Values estimated by a neural network for real and hypothetical materials (not simulated directly).

ML-r2SCAN predicts that a Ga2IrTi5(213) slab (I4/mmm) has a surface formation energy of 2.02 J m-2.
ML-r2SCAN predicts that a Cd3O20Te3Ti4(010) slab (P2/c) has a surface formation energy of 0.92 J m-2.